* monoclinic Mg3In3PRuO11 [#9]: ML-r2SCAN meta-GGA incompressibility 147 GPa
* Pd(100)/Cu2HgSiS4(010) interface: ML-r2SCAN+rVV10 (remark: this method failed a lab check) work of separation 1.69 J/m^2
* tetragonal KAg2AsO4 [#121]: ML-r2SCAN+rVV10 m_e* 0.34 m_0
* orthorhombic magnesium zinc iron oxide (Mg6ZnFeO8) [#25]: ML-r2SCAN+rVV10 average lattice thermal conductivity κ_L at 300 K without isotope scattering (Boltzmann transport equation, r2SCAN) 19.4 W/(m K)
* triclinic ordered Si0.5Ge0.5C [#2], (11-1) slab, from the bulk band edges: ML-r2SCAN meta-GGA ionization potential (IP) 5.63 eV
* hexagonal LiAl2(OH)6Br: ML-r2SCAN and r2SCAN+rVV10 static dielectric constant κ 6.19
* P6/mmm HfB2(11-20) on Pnma GaO2H(100): ML-r2SCAN+rVV10 with HSE06 band edges (remark: this method failed a lab check) Φ_Bn 0.97 eV
* Cu(110)/ML SnO contact: ML-r2SCAN+rVV10 unrelaxed separation energy per unit area 1.23 J/m^2
* LaPd3(100)/Rh(100) interface: ML-r2SCAN+rVV10 (remark: this method failed a lab check) work of separation 4.15 J/m^2
* tetragonal yttrium erbium cobalt antimonide (Y5Er3Co5Sb7) [#129]: ML-r2SCAN meta-GGA room-temperature resistivity 57 μΩ-cm
* crystalline Cr3Ru gate on a-ZrO2: ML-r2SCAN meta-GGA (remark: a learned potential made the glass; this method failed a lab check) EWF 4.09 eV
* 6H-SiC(000-1)/LaH2 interface: ML-r2SCAN meta-GGA specific interfacial energy 1.57 J/m^2